Estimates, from a fitted model

# ML-estimated Debye temperature [K]
AlFe0.9Mn1.1B2 [Cmmm] = 660
Pb0.7Bi1.3Pd = 150
NaHo3Ta3V3 = 210
ZrAs1.58Se0.351S0.039 = 360
CrNi2Sn = 260
Cd2Si = 270
GdFe2Sn2 = 270
Mn2InAgSe4 [F-43m] = 180
Cs2IBr3 = 100
BaRu4P12 = 550
Sn5Ni2 = 270
Co2MnSn0.2Sb0.8 = 360
Sn0.79Ca0.21S = 250
ScSnClF4 = 270
GdNiAl3.88Ru0.12Ge2 = 390
K3CrSi5H2O14 = 470
CaN2As2 [I4/mmm] = 370
HfPt2Al = 230
Zr3Sb = 210
SrTiIn4 = 220
Co1.95Ni0.05B = 570
NdRu4As12 = 350
TlPt3 = 190
Ag8Cu5 = 260